Formula	Symmetry	System	Functional	Average effective mass of holes with the HSE06 hybrid functional [m₀]
CaPbS2	Fd-3m	carriers: both	ML-HSE06 with spin-orbit coupling where it matters, averaged at 300 K, over all directions	0.5